Machine-learning estimates, not calculations

[ML-HSE06 hybrid DFT] Si, silicon-vacancy-assisted migration of silicon-site gold, charge state +1: migration barrier = 1.18 eV
[ML-estimated HSE06 hybrid DFT] h-BN (P63/mmc), Sr on B's site next to interstitial K (remark: shallow levels aren't counted): charge-state transition level (+/0) referenced to the VBM = 1.33 eV
[surrogate r2SCAN meta-GGA] AlN, Lu(i) diffusion, charge state +3: migration barrier = 1.55 eV
[ML-HSE06 hybrid DFT] 2H-MoS2, S(i)–O(S) center: E_bind for (O(S)-S(i))^{2-} formed from O(S)^{0} + S(i)^{2-} (> 0 is attractive) = 0.66 eV
[surrogate HSE06 hybrid DFT] cubic In2O3, Ta(In)–Mo(In) center: E_bind for (Mo(In)-Ta(In))^{4+} formed from Mo(In)^{2+} + Ta(In)^{2+} (> 0 is attractive) = -1.23 eV
[surrogate HSE06 hybrid DFT] wurtzite GaN (P63mc), O on N's site next to Y on Ga's site: E_bind for (O(N)-Y(Ga))^{+} formed from O(N)^{+} + Y(Ga)^{0} (> 0 is attractive) = 0.45 eV
[surrogate HSE06 hybrid DFT] OZn, N(i)–V(O) center (remark: shallow levels aren't counted): charge-state transition level (+/-) referenced to the VBM = 2.36 eV
[ML-predicted r2SCAN meta-GGA] garnet Al5O12Y3, oxygen-vacancy-assisted migration of oxygen-site selenium, charge state +2: migration barrier = 2.27 eV
[ML-estimated HSE06 hybrid DFT] low quartz (O2Si), Y(Si)–Te(O) center: E_bind for Fermi energy at the valence band edge (> 0 is attractive) = 4.49 eV
[ML-r2SCAN meta-GGA] 4H-CSi, carbon-vacancy-assisted migration of carbon-site potassium, charge state -1: migration barrier = 4.21 eV
[ML-HSE06 hybrid DFT] corundum (Al2O3), Cl(i)–Be(i) center (remark: shallow levels aren't counted): charge-state transition level (3+/2+) under the CBM = 5.67 eV
[surrogate HSE06 hybrid DFT] beta-Ga2O3, Y(Ga)–C(O) center (remark: shallow levels aren't counted): charge-state transition level (3+/2+) referenced to the VBM = 2.27 eV
[ML-predicted HSE06 hybrid DFT] ferroelectric orthorhombic HfO2, K(i)–K(i) center: E_bind for (K(i)-K(i))^{-} formed from K(i)^{-} + K(i)^{0} (> 0 is attractive) = 0.5 eV
[ML-predicted HSE06 hybrid DFT] C (Fd-3m), Cd on C's site next to S on C's site (remark: shallow levels aren't counted): charge-state transition level (0/-) referenced to the VBM = 4.68 eV
[estimated HSE06 hybrid DFT] AlAs, vanadium interstitial defect complexed with a potassium-for-aluminum substitution: E_bind for (K(Al)-vanadium(i))^{+} formed from K(Al)^{0} + vanadium(i)^{+} (> 0 is attractive) = 1.22 eV
[ML-HSE06 hybrid DFT] m-O2Zr, Si(Zr)–Cu(Zr) center: E_bind for (Cu(Zr)-Si(Zr))^{3-} formed from Cu(Zr)^{3-} + Si(Zr)^{0} (> 0 is attractive) = 0.92 eV